Surrogate-model predictions

We ran surrogate HSE06 on a nearest-neighbor pair of interstitial H and Hf at an O site in monoclinic HfO2 [P21/c] and found that its pair binding energy (Hf_O(0) + H_i(+1) → Hf_O–H_i(+1)) is 1.52 eV.
When the nearest-neighbour pair of the I_O substitutional defect and substitutional N on the O site in wurtzite ZnO [P63mc] is calculated with ML-estimated HSE06, the binding energy associated with I_O(+1) + N_O(+2) → I_O–N_O(+3) is 0.16 eV.